Formula & Space group & Theory & Predicted smallest direct gap [eV] \\
\hline
K$_8$MgTe$_6$Pd$_3$O$_{27}$ & P1, no. 1 & ML-DFT-HSE06 & 2.99 \\